orthorhombic SrScRbSe3 (#63)
functional: ML-HSE
electronic polarisability: 23 Å³ per formula unit

Ca3Cu3Sc4O12 (I4/mcm)
functional: ML-r2SCAN and HSE06
electronic polarisability: 32 Å³ per formula unit

rhombohedral Co6TeO12 (#148)
functional: ML-r²SCAN
electronic polarisability: 31 Å³ per formula unit

tetragonal NdMgSbO (#129)
functional: ML-r²SCAN
electronic polarisability: 16 Å³ per formula unit

Rb2AcPuO6 (Fm-3m)
functional: ML-HSE
electronic polarisability: 20 Å³ per formula unit

tetragonal YNbS4 (#88)
functional: ML-HSE
electronic polarisability: 21 Å³ per formula unit

Ba2CrReO6 (I4/mmm)
functional: ML-HSE
electronic polarisability: 19 Å³ per formula unit

orthorhombic Zr2BeNb2Cr3O16 (#63)
functional: ML-r2SCAN+U
electronic polarisability: 38 Å³ per formula unit

tetragonal Li4SrN2 (#141)
functional: ML-r²SCAN
electronic polarisability: 13 Å³ per formula unit

orthorhombic Rb5Li2CeU4Se12 (#74)
functional: ML-HSE
electronic polarisability: 83 Å³ per formula unit

monoclinic SbH4Co(HCO2)Cl2 (#15)
functional: ML-r2SCAN+U+rVV10 and HSE06
electronic polarisability: 15 Å³ per formula unit

hexagonal La(CO3)F (lanthanum fluorocarbonate) (#189)
functional: ML-HSE
electronic polarisability: 7 Å³ per formula unit

monoclinic AgCo2F9 (#5)
functional: ML-HSE
electronic polarisability: 18 Å³ per formula unit

tetragonal NpBr4 (neptunium tetrabromide) (#141)
functional: ML-HSE
electronic polarisability: 21 Å³ per formula unit

orthorhombic La2CuAlSe5 (#65)
functional: ML-HSE
electronic polarisability: 35 Å³ per formula unit

tetragonal SrCeGaO4 (#107)
functional: ML-r²SCAN
electronic polarisability: 12 Å³ per formula unit